Machine-learning estimates, not calculations

Formula & Theory & Remark & Work of separation W$_{sep}$ [J/m2] \\
\hline
In(110)/LiGa(100) junction & surrogate r2SCAN+rVV10 & - & 1.17 \\
NdB$_{6}$(111)/Ti$_{5}$Te$_{4}$(100) junction & surrogate r2SCAN+rVV10 & - & 0.54 \\
Cmcm TaB(111) on P-6m2 MoP(0001) & surrogate r2SCAN+rVV10 & - & 5.73 \\
Pt$_{5}$Se$_{4}$(001)/LaScO$_{3}$(100) junction & surrogate r2SCAN+rVV10 & this method failed a lab check: work of separation & 0.85 \\
Fe$_{3}$Al$_{2}$Si$_{4}$(001)/MgCl$_{2}$(0001) junction & surrogate r2SCAN+rVV10 & this method failed a lab check: work of separation & 0.36 \\
Ti$_{3}$Al(10$\bar{1}$0)/PdGe(011) junction & surrogate r2SCAN+rVV10 & - & 3.01 \\
Fm-3m Au(111) on P4bm Ba2TiSi2O8(100) & surrogate r2SCAN+rVV10 & this method failed a lab check: work of separation & 0.62 \\
NbGe$_{2}$(10$\bar{1}$0)/Ba$_{2}$ZnAs$_{2}$(010) junction & surrogate r2SCAN+rVV10 & this method failed a lab check: work of separation & 1.29 \\
V$_{3}$Sn(100)/KCl(100) junction & surrogate r2SCAN+rVV10 & this method failed a lab check: work of separation & 0.44 \\
PtSi(100)/ZrTe(10$\bar{1}$0) junction & surrogate r2SCAN+rVV10 & - & 0.78 \\
P-6m2 NbN(10-11) on F-43m GaAs(110) & surrogate r2SCAN+rVV10 & this method failed a lab check: work of separation & 2.4 \\
FePt(100)/Y$_{2}$BiO$_{2}$(103) junction & surrogate r2SCAN+rVV10 & - & 2.08 \\
Pm-3m SrTl(111) on Cmcm Sr2Ta2O7(010) & surrogate r2SCAN+rVV10 & this method failed a lab check: work of separation & 1 \\
P63/mmc Lu(10-10) on P4/mmm TiAl(101) & surrogate r2SCAN+rVV10 & - & 2.93 \\
R-3m PdCoO2(0001) on Pnma ZrPtGe(001) & surrogate r2SCAN+rVV10 & - & 4.49 \\
RuAl(110)/SrF$_{2}$(110) junction & surrogate r2SCAN+rVV10 & this method failed a lab check: work of separation & 0.61 \\
P63/mmc Ti3SiC2(0001) on Pm-3m K3AuO(110) & surrogate r2SCAN+rVV10 & this method failed a lab check: work of separation & 0.74 \\
Cu$_{2}$GeTe$_{3}$(010)/ZrN(100) junction & surrogate r2SCAN+rVV10 & - & 1.03 \\
P21/m HfTe3(001) on P6/mmm SrAg5(0001) & surrogate r2SCAN+rVV10 & - & 1.1 \\
Ti$_{2}$GaC(0001)/V$_{3}$B$_{4}$(112) junction & surrogate r2SCAN+rVV10 & - & 5.08 \\
P63/mmc NiSb(10-11) on P63mc ZnS(10-10) & surrogate r2SCAN+rVV10 & this method failed a lab check: work of separation & 1.36 \\
HfSiO$_{4}$(100)/TmNiSb(110) junction & surrogate r2SCAN+rVV10 & - & 1.64 \\
Sn(110)/CaZn$_{2}$As$_{2}$(10$\bar{1}$1) junction & surrogate r2SCAN+rVV10 & this method failed a lab check: work of separation & 0.59 \\
LaRu$_{2}$(100)/Al(100) junction & surrogate r2SCAN+rVV10 & - & 3.68 \\
YTaO$_{4}$(001)/SrTiO$_{3}$(110) junction & surrogate r2SCAN+rVV10 & - & 1.79 \\
I41/a HfGeO4(001) on I-42m Cu2ZnGeS4(001) & surrogate r2SCAN+rVV10 & - & 0.41 \\
ZrW$_{2}$(111)/W$_{2}$C(010) junction & surrogate r2SCAN+rVV10 & - & 5.69 \\
Fm-3m Ni(110) on P-3m1 CaMg2Bi2(10-11) & surrogate r2SCAN+rVV10 & this method failed a lab check: work of separation & 1.9 \\
R-3m NiCl2(0001) on Ia-3 In2O3(110) & surrogate r2SCAN+rVV10 & - & 0.33 \\
Fm-3m NdTe(100) on Fd-3m YPt2(111) & surrogate r2SCAN+rVV10 & - & 2.09 \\
P63/mmc C(0001) on P21/m HfTe3(001) & surrogate r2SCAN+rVV10 & - & 0.29 \\
R-3m KLaO2(0001) on F-43m BP(111)B & surrogate r2SCAN+rVV10 & - & 0.65 \\